1. Cs3Au7 (Cmmm), (010) surface: ML-DFT (r2SCAN) r²SCAN adsorption energy of H -0.19 eV
2. ordered Hg<sub>0.25</sub>Mg<sub>0.5</sub>Zn<sub>0.25</sub>O (P-4m2), (112) face: ML-RPBE energy of hydrogen adsorption with the revised Perdew–Burke–Ernzerhof (RPBE) functional -0.78 eV
3. BaGaGe (P-6m2), (0001) face: ML-RPBE energy of hydrogen adsorption with the revised Perdew–Burke–Ernzerhof (RPBE) functional -0.33 eV
4. Y<sub>2</sub>Zr<sub>5</sub>NbN<sub>8</sub> (I4/mmm), (110) face: ML-RPBE *CO adsorption energy ΔE from RPBE -1.13 eV
5. La3MgH4 (P4/mmm), (001) surface: ML-BEEF-vdW, on RPBE's structures O adsorption energy (BEEF-vdW) -2.77 eV
6. LiCo<sub>6</sub>Ge<sub>6</sub> (P6/mmm), (0001) face: ML-RPBE energy of hydrogen adsorption with the revised Perdew–Burke–Ernzerhof (RPBE) functional -0.56 eV
7. Zr<sub>2</sub>Ir (Fd-3m), (111) face: ML-RPBE energy of hydrogen adsorption with the revised Perdew–Burke–Ernzerhof (RPBE) functional -0.95 eV
8. Sc<sub>6</sub>Au<sub>2</sub>CO (Fm-3m), (100) face: ML-RPBE *OH adsorption energy ΔE from RPBE -2.33 eV
9. TiRu2Sb3 (Cmcm), (010) surface: an ML model of the study of adsorption in HSE06+D4 (starting from r2SCAN's structures) ΔE<sub>ads</sub> of H (HSE06-D4) -0.59 eV
10. Co<sub>3</sub>Ca<sub>5</sub> (Cmmm), (221) face: ML-RPBE energy of oxygen adsorption with the revised Perdew–Burke–Ernzerhof (RPBE) functional -2.28 eV
11. ZnNiSn (Pnma), (101) face: ML-RPBE energy of hydrogen adsorption with the revised Perdew–Burke–Ernzerhof (RPBE) functional -0.13 eV
12. GeTi<sub>3</sub>N<sub>2</sub> (P6<sub>3</sub>/mmc), (0001) face: ML-DFT (r2SCAN) r²SCAN adsorption energy of CO -2.90 eV